Compound, Symmetry, Method, Average energy of the polar longitudinal-optic modes [meV]
UTiTa2O10, Fddd, ML-r²SCAN, 74.6
MnSiAg2Te2S2, I-42m, ML-r2SCAN+rVV10 and r2SCAN, 27.8